Machine-learning estimates, not calculations

* wurtzite ZnO, +3 state of interstitial Mn atoms: ML-HSE06 long-range migration barrier 0.95 eV
* CdTe, Ar_i carrying total charge 0, zinc-blende: surrogate HSE06 migration barrier 0.76 eV
* InP (F-43m), -3 state of Al_In bound to a nearest-neighbour In vacancy, zinc-blende: surrogate r2SCAN migration barrier 2.26 eV
* Si2N2O (Cmc21), Te atom at an interstitial site, q = -2, orthorhombic: ML-r2SCAN hopping barrier for long-range diffusion 1 eV
* CaF2 (Fm-3m), -1 state of N_F–V_F pair, fluorite-type: ML-estimated HSE06 long-range migration barrier 1.45 eV